At the ML-r2SCAN meta-GGA level, GaSiO3 [P-31m] shows a mean lattice thermal conductivity with one isotope of each element at 300 K by the Boltzmann equation in r2SCAN of 45 W/(m K).